Estimates from a network trained on simulations for possibly hypothetical materials (not calculations):

With ML-r2SCAN meta-GGA, we obtain for Os2Sb8B [Amm2] a resistivity at 300 K of 94 μΩ cm.
With ML-r2SCAN meta-GGA, we obtain for PdCo4 [C2/c] a resistivity at 300 K of 4.07 μΩ cm.
With ML-r2SCAN meta-GGA, we obtain for Sr2Cu9Co [P-6m2] a resistivity at 300 K of 16.4 μΩ cm.
Calculations on Cu2Co14Pr2Ge11 [P1] with ML-r2SCAN meta-GGA yield a resistivity at 300 K of 72 μΩ cm.
Calculations on Sn3Co7Ge6O [I4mm] with ML-r2SCAN meta-GGA yield a resistivity at 300 K of 34.5 μΩ cm.
Calculations on BaPRe2N6 [Amm2] with ML-r2SCAN meta-GGA yield a resistivity at 300 K of 138 μΩ cm.
Calculations on La3AuS [Pnma] with ML-r2SCAN meta-GGA yield a resistivity at 300 K of 150 μΩ cm.
With ML-r2SCAN meta-GGA, we obtain for Ag2Be4Ni5 [P-3m1] a resistivity at 300 K of 6.5 μΩ cm.
With ML-DFT (PBEsol), we obtain for MgZr2C [R3m] a resistivity at 300 K of 29.4 μΩ cm.
Calculations on PtNiLa3 [C2/m] with ML-DFT (PBEsol) yield a resistivity at 300 K of 123 μΩ cm.
Calculations on PtPd7Y9Li2 [I4/mmm] with ML-r2SCAN meta-GGA yield a resistivity at 300 K of 20.6 μΩ cm.
With ML-r2SCAN meta-GGA, we obtain for ZnSn3La2 [Cm] a resistivity at 300 K of 76 μΩ cm.
With ML-DFT (PBEsol), we obtain for Ni2CoFe9N3 [P4/m] a resistivity at 300 K of 51 μΩ cm.
Calculations on WRh3Re2ZnTa [P2/c] with ML-r2SCAN meta-GGA yield a resistivity at 300 K of 24.9 μΩ cm.
Calculations on Nb2Ni2Sn [P42/mnm] with ML-r2SCAN meta-GGA yield a resistivity at 300 K of 99 μΩ cm.
Calculations on Ti2V6Cr3FeTe16 [P-3m1] with ML-r2SCAN meta-GGA yield a resistivity at 300 K of 174 μΩ cm.